Estimated by a model fitted to DFT

{"formula": "monoclinic hafnium(IV) oxide", "sg": "P21/c", "case": "P dopant on an O site next to a H interstitial", "xc": "ML-predicted HSE06", "remark": "shallow levels aren't counted", "ε(+4/+2) − E_v [eV]": 1.96}
{"formula": "beta-Ga2O3", "sg": "C2/m", "case": "Mo on Ga's site next to interstitial Li", "xc": "ML-predicted HSE06", "remark": "shallow levels aren't counted", "ε(+4/+3) − E_v [eV]": 1.05}
{"formula": "aluminium arsenide (AlAs)", "case": "Mn dopant on an Al site next to an O dopant on an As site", "xc": "ML-estimated HSE06", "remark": "shallow levels aren't counted", "ε(+1/0) − E_v [eV]": 0.44}
{"formula": "4H-carborundum", "case": "Zr dopant on a Si site next to an O interstitial", "xc": "ML-predicted HSE06", "remark": "shallow levels aren't counted", "ε(+1/0) − E_v [eV]": 0.33}
{"formula": "θ-aluminum(III) oxide", "case": "Sn dopant on an Al site next to a Li interstitial", "xc": "ML-predicted HSE06", "remark": "shallow levels aren't counted", "ε(0/-2) − E_v [eV]": 6.43}
{"formula": "monoclinic indium gallium zinc oxide (InGaZnO4)", "sg": "P2/m", "case": "Sc dopant on a Zn site next to a Fe interstitial, ordered alloy phase", "xc": "surrogate HSE06", "remark": "shallow levels aren't counted", "ε(+2/+1) − E_v [eV]": 2.38}
{"formula": "alpha-quartz silicon(IV) oxide", "case": "As dopant on an O site next to a C dopant on a Si site", "xc": "ML-predicted HSE06", "remark": "shallow levels aren't counted", "ε(+3/+2) − E_v [eV]": 0.69}
{"formula": "germanium (Ge)", "case": "substitutional In atom next to a substitutional La atom", "xc": "ML-HSE06", "remark": "shallow levels aren't counted", "acceptor ionization energy (0/-1) [eV]": 0.7}